compound, space group, system, method, remark, result
Cr6HfZr2, No. 63, -, ML-PBEsol, -, phonon-limited resistivity at 300 K 109 μΩ cm
"Ag0.5K0.5TaO3–Ba0.5Sr0.5Hf0.25Ti0.75O3 heterointerface, pseudomorphic on BaSnO3(001)", -, -, an ML model of a dielectric-dependent hybrid + SOC, this method failed a lab check, electron barrier from the first layer into the second -0.13 eV
N2NbO2Ta, No. 12, (110)-oriented surface, ML-r2SCAN+rVV10, -, ionization energy 6.65 eV
cubic AlP (110)/orthorhombic Bi2TeO6 (010) stack, -, -, ML-r2SCAN+rVV10 with HSE06 band edges, -, valence offset (film less substrate) 1.47 eV
ordered Rb0.5Na0.5O2, No. 33, -, ML-r2SCAN, -, mean linear thermal expansion at 300 K 35.4 ppm/K
AcNb7NiH4C6O8, No. 12, -, ML-r2SCAN+rVV10, -, bulk modulus 131 GPa
crystalline Zr3Hf on amorphous ZrO2, -, -, ML-r2SCAN, a learned potential made the glass, unrelaxed work of separation 4.42 J/m²
BaO9ReSi3, No. 188, "migration of the barium vacancy, ion charge: 2, path: the easiest", ML-HSE06 on a learned potential's paths, -, migration barrier 1.90 eV
Pt alloyed with As (T = 550 K), -, -, ML-r2SCAN, -, free energy of segregation to grain boundaries -0.72 eV
melt-quenched amorphous Ti23.8Ba5.7Si3.9Bi2.1O64.4, -, -, ML-r2SCAN, a learned potential made the glass, static dielectric constant 21.5
Bi2CaCoSb4, No. 166, -, ML-r2SCAN, -, bulk modulus 51.3 GPa
Ag2Al3AuY4, No. 2, -, ML-r2SCAN, -, plasma frequency 2.54 eV